Learned estimates of DFT results (not calculations):

Task: estimate the ML-r²SCAN shifted to the HSE06 gap result for Ag$_{2}$CaCeTe$_{4}$ (No. 10).
Answer: onset of direct absorption at 10 per μm 1.39 eV

Q: What does ML-r²SCAN+rVV10 give for amorphous Ga-C (42 at.% C, balance Ga, 2.631 g/cm3) (remark: a learned potential made the glass; the potential biases the coordination)?
A: The mean coordination is 4.1.